Surrogate-model predictions for possibly hypothetical materials (not calculations).

Al1 C1 Ta1 Ti1 [P6_3mc, no. 186] was studied in ML-r2SCAN, where its formation enthalpy equals -0.71 eV per atom.